Formula	Symmetry	Method	Result
Zr(0001)/single-layer antimonene	-	ML-r²SCAN+rVV10	work per unit area to rigidly separate the interface 2.39 J/m^2
Hf3Se(110) surface	I-4, tetragonal	ML-RPBE	H adsorption energy (RPBE) -0.87 eV